Output of a DFT surrogate (not simulated directly):

Zn5Ge2N6 in C222
functional: ML-DFT-HSE06
formation energy per atom: -0.1 eV/atom

Ca3TaSi2O9 in P-1
functional: ML-DFT-r2SCAN
formation energy per atom: -3.2 eV/atom

rhombohedral AsInSe4Zn4 in R3m
functional: ML-r²SCAN+rVV10
formation energy per atom: -0.7 eV/atom

CaOMo2 in P4/mmm
functional: ML-DFT-PBEsol
formation energy per atom: -0.9 eV/atom